Estimated by a model fitted to DFT

{"compound": "PtCoO2(11−20) (delafossite type) covered by Mg(0001)", "method": "ML-estimated r²SCAN+rVV10", "remark": "this method has passed no lab check, and failed one on pairs that react", "work of separation [J/m²]": 2.76}
{"compound": "CaTi2O4(010) [Cmcm] with a Nb5B6(010) [Cmmm] overlayer", "method": "ML-estimated r²SCAN+rVV10", "work of separation [J/m²]": 3.91}
{"compound": "HfO2(100) [P42/nmc] with a CdP2(100) [Pna21] overlayer", "method": "ML-estimated r²SCAN+rVV10", "work of separation [J/m²]": 0.97}
{"compound": "Ta2C(10-10) [P-3m1] with a MgAu(111) [Pm-3m] overlayer", "method": "ML-estimated r²SCAN+rVV10", "work of separation [J/m²]": 3.39}
{"compound": "ThGe(100) [Fm-3m] with a Ni3P(110) [I-4] overlayer", "method": "ML-estimated r²SCAN+rVV10", "work of separation [J/m²]": 2.56}
{"compound": "CuSe2(010) [Pnnm] with a PtIn2(110) [Fm-3m] overlayer", "method": "ML-estimated r²SCAN+rVV10", "work of separation [J/m²]": 1.17}
{"compound": "P42/mnm TaO2(100) on Pm-3m LuPd(110)", "method": "ML-estimated r²SCAN+rVV10", "work of separation [J/m²]": 1.75}
{"compound": "ZnRh2O4(100) [Fd-3m] with a SnO(001) [P4/nmm] overlayer", "method": "ML-estimated r²SCAN+rVV10", "work of separation [J/m²]": 1.38}
{"compound": "TmTl(110) [Pm-3m] with a Nb2AlC(0001) [P63/mmc] overlayer", "method": "ML-estimated r²SCAN+rVV10", "work of separation [J/m²]": 3.15}
{"compound": "PrOCl(001) [P4/nmm] with a PbTiO3(100) [P4mm] overlayer", "method": "ML-estimated r²SCAN+rVV10", "work of separation [J/m²]": 0.74}
{"compound": "P63/mmc Zn(0001) on P63/mmc Os(0001)", "method": "ML-estimated r²SCAN+rVV10", "work of separation [J/m²]": 3.23}
{"compound": "B-terminated ScB2(0001) (aluminium diboride type) covered by Ni(001)", "method": "ML-estimated r²SCAN+rVV10", "remark": "this method has passed no lab check, and failed one on pairs that react", "work of separation [J/m²]": 5.62}
{"compound": "FeSe2(101) [Pnnm] with a Co2MnGa(110) [Fm-3m] overlayer", "method": "ML-estimated r²SCAN+rVV10", "remark": "this method failed a lab check: work of separation", "work of separation [J/m²]": 2.12}
{"compound": "SrMg2Sb2(0001) [P-3m1] with a Tl2O(0001) [R-3m] overlayer", "method": "ML-estimated r²SCAN+rVV10", "work of separation [J/m²]": 0.44}
{"compound": "SmRh(110) [Pm-3m] with an Y3Ge5(001) [Fdd2] overlayer", "method": "ML-estimated r²SCAN+rVV10", "work of separation [J/m²]": 2.52}
{"compound": "CdUO4(010) [Cmmm] with a Pt2Ge3(201) [Pnma] overlayer", "method": "ML-estimated r²SCAN+rVV10", "remark": "this method failed a lab check: work of separation", "work of separation [J/m²]": 1.04}